Rough figures, taken from calculations and perturbed at random

Task: estimate the approximate r2SCAN result for Be_i, q = +2 in HfO2 (P21/c) (monoclinic).
Answer: diffusion barrier (along [0 0 1]) 0.14 eV

Task: estimate the approximate HSE06 result for substitutional Be on the Al sublattice in alpha-Al2O3 (R-3c).
Answer: E(+1/0) − E_VBM 0.23 eV